Properties predicted by machine learning for real and hypothetical materials (not simulated directly).

Task: estimate the ML-HSE06 result for BO<sub>4</sub>Ru (Pnma, #62).
Answer: optical refractive index 2.89

Q: What does ML-r2SCAN and r2SCAN+rVV10 give for AgOTeY (P2<sub>1</sub>, #4)?
A: The optical refractive index is 2.79.

Q: What does ML-r2SCAN+U and HSE06 give for F<sub>4</sub>NaY (Pbcn, #60)?
A: The optical refractive index is 1.443.

Q: What does ML-r²SCAN give for CaF<sub>6</sub>RbSc (P2<sub>1</sub>, #4)?
A: The optical refractive index is 1.432.

Q: What does ML-r2SCAN, of the electrons alone, at long wavelengths give for Ba<sub>2</sub>O<sub>6</sub>ScTa (P2<sub>1</sub>/m, #11)?
A: The optical refractive index is 2.13.

Q: What does ML-r2SCAN and r2SCAN+rVV10 give for MgSe<sub>2</sub>Te<sub>2</sub>Tl<sub>2</sub> (C2, #5)?
A: The optical refractive index is 3.09.

Task: estimate the ML-r²SCAN result for ErLiN<sub>4</sub>O<sub>12</sub> (C2/c, #15).
Answer: optical refractive index 1.617

Task: estimate the ML-r2SCAN+U and HSE06 result for BiGaNi<sub>2</sub>O<sub>10</sub>P<sub>2</sub> (P2<sub>1</sub>/m, #11).
Answer: optical refractive index 1.88